ML-DFT-r2SCAN predicts that the 4H-SiC(0001)/ZrZn₂ interface has an interface energy of 0.97 J/m².

ML-DFT-r2SCAN gives the Si(110)/CoAs interface an interface energy of 0.75 J/m².

ML-DFT-r2SCAN predicts that the diamond(111)/Pt₂Ge interface has an interface energy of 3.43 J/m².

ML-DFT-r2SCAN gives the CdSe(0001̄)/Y₅Si₃ interface an interface energy of -1.73 J/m².

ML-DFT-r2SCAN gives the InGaAs₂(001)/Mo₅Si₃ interface an interface energy of 1.46 J/m².

ML-DFT-r2SCAN predicts that the BeTe(001)/Ni₃Si interface has an interface energy of 1.52 J/m².

ML-DFT-r2SCAN gives the O-terminated diamond(001)/IrSi interface an interface energy of -1.01 J/m².

ML-DFT-r2SCAN predicts that the AlGaSb₂(110)/CoSi interface has an interface energy of 1.46 J/m².

ML-DFT-r2SCAN gives the Si(001)/ZrIr₃ interface, with interfacial Se an interface energy of -0.15 J/m².

ML-DFT-r2SCAN gives the diamond(001)/RhIn interface an interface energy of 4.43 J/m².

ML-DFT-r2SCAN predicts that the SiGe(110)/WN interface has an interface energy of -1.16 J/m².

ML-DFT-r2SCAN gives the InAlAs₂(001)/Cr₃Si interface an interface energy of 2.03 J/m².

ML-DFT-r2SCAN gives PdSi on AlAs(001) an interface energy of 0.81 J/m².

ML-DFT-r2SCAN predicts that the Ga₂AsP(110)/LuSi interface has an interface energy of -0.25 J/m².

ML-DFT-r2SCAN gives the β-Ga₂O₃(2̄01)/TiRe interface an interface energy of -1.08 J/m².

ML-DFT-r2SCAN gives NbSn2 on ZnS(110) an interface energy of 0.86 J/m².

ML-DFT-r2SCAN predicts that the Si(110)/YSb interface has an interface energy of 1.04 J/m².

ML-DFT-r2SCAN predicts that the 6H-SiC(0001)/Sc interface has an interface energy of -0.65 J/m².

ML-DFT-r2SCAN predicts that the Ge(001)/HfMo₂ interface has an interface energy of 0.44 J/m².

ML-DFT-r2SCAN gives V3Pd on α-Ga2O3(0001) an interface energy of -0.99 J/m².

ML-DFT-r2SCAN predicts that the GaN(0001̄)/ZrMo₂ interface has an interface energy of -0.74 J/m².

ML-DFT-r2SCAN predicts that ZrFe2 on Si(001), with segregated Ca has an interface energy of 1.10 J/m².

ML-DFT-r2SCAN gives the AlN(0001̄)/AuSn interface an interface energy of 1.76 J/m².

ML-DFT-r2SCAN gives the GaN(0001̄)/LaGa₂ interface an interface energy of 1.12 J/m².

ML-DFT-r2SCAN gives the β-Ga₂O₃(001)/V₃Ir interface an interface energy of 0.64 J/m².

ML-DFT-r2SCAN predicts that the InAlP₂(001)/AuSn interface has an interface energy of 0.62 J/m².

ML-DFT-r2SCAN predicts that the GaN(0001̄)/PtPb₄ interface has an interface energy of 1.54 J/m².

ML-DFT-r2SCAN gives the Si(110)/Mo₃Ga interface, with interfacial Li an interface energy of 0.85 J/m².

ML-DFT-r2SCAN gives the Ga₂AsP(110)/ZrCr₂ interface an interface energy of -0.14 J/m².

ML-DFT-r2SCAN gives ScRu on GaN(10-10) an interface energy of 0.18 J/m².

ML-DFT-r2SCAN predicts that the AlGaN₂(0001)/MgY interface has an interface energy of -0.58 J/m².

ML-DFT-r2SCAN gives TaPt2 on InGaP2(001) an interface energy of 0.91 J/m².